Machine-learning estimates, not calculations

Within ML-predicted HSE06, Lu on Hf's site next to Mg on Zr's site in HfZrO4 in Pc (an ordered alloy) is found to have an E_b (neutral pair from neutral constituents, positive if bound) of 1.07 eV.